Values estimated by a neural network for materials that may not exist (not calculations):

[ML-r²SCAN] tetragonal Ba₄SrAu₂S₈ (I4/mmm, no. 139): electron effective mass in the ab plane = 0.3 m₀
[ML-r²SCAN] NaLi2In3Se3S3 (P31m): electron effective mass in the ab plane = 0.21 m₀
[ML-r²SCAN] tetragonal RbBa₂Ta₃O₁₀ (P4/mmm, no. 123): electron effective mass in the ab plane = 0.3 m₀
[ML-r²SCAN] rhombohedral SrB₂S₄ (R3̄, no. 148): electron effective mass in the ab plane = 1.8 m₀